Machine-learning estimates, not calculations

* monoclinic HfO2, interstitial H atom in the first coordination shell of K on the Hf sublattice: ML-HSE06 pair binding energy for a Fermi level at mid-gap 1.24 eV